Within ML-HSE06 + spin-orbit coupling, the In0.5625Al0.4375As0.0625P0.9375/Al0.6875In0.3125P heterojunction, strained to InP (001) (remark: this method failed a lab check) is found to have an electron barrier from the first layer into the second of -0.22 eV.
amorphous SiO2–MgO–TiO2–La2O3 (73.5 mol% SiO2, 17.3 mol% MgO, 7.1 mol% TiO2, 2 mol% La2O3) was studied in an ML model of a learned potential, where its density equals 2.52 g/cm³.
cubic TiW(110) [bcc (110)]/cubic Ge(100) was studied in ML-r2SCAN+rVV10 with HSE06 band edges (remark: this method failed a lab check), where its electron barrier equals 0.58 eV.
Within ML-r2SCAN, NbPt2 on BeTe(001) is found to have an interface energy of 1.21 J/m².